Estimated by a model fitted to DFT

Crystal, Method, Remark, Work of separation [J m⁻²]
Hf(10-10) on Cu(111), estimated r²SCAN+rVV10, -, 3.7
CoAl(100) on CdP2(010), estimated r²SCAN+rVV10, this method failed a lab check: work of separation, 3.37
interface between Zr(0001) and Y-ended YB2(0001), estimated r²SCAN+rVV10, "this method has passed no lab check, and failed one on pairs that react", 2.51
Pm-3m HoRh(100) on I41/amd HfSiO4(101), estimated r²SCAN+rVV10, this method failed a lab check: work of separation, 2.14
Li(110) on ZrO2(110) (polar orthorhombic hafnia structure), estimated r²SCAN+rVV10, this method failed a lab check: a work of adhesion's change between two substrates, 1.53
Ti5Al2C3(0001) on BaCO3(100), estimated r²SCAN+rVV10, this method failed a lab check: work of separation, 1.53
Ni3C(01-12) on Mo2C(010), estimated r²SCAN+rVV10, -, 5.12
F-43m GaN(110) on Fm-3m CaF2(111), estimated r²SCAN+rVV10, -, 0.99
Sr(001) on Si-ended W5Si3(110) (W5Si3 structure), estimated r²SCAN+rVV10, "this method has passed no lab check, and failed one on pairs that react", 1.69
P63/mmc Sr(0001) on P2/c LuTaO4(010), estimated r²SCAN+rVV10, this method failed a lab check: work of separation, 0.95
CaSO4(001) on Th2N2Te(101), estimated r²SCAN+rVV10, -, 0.56
TiGe2(111) on In2Ge2O7(010), estimated r²SCAN+rVV10, this method failed a lab check: work of separation, 1.36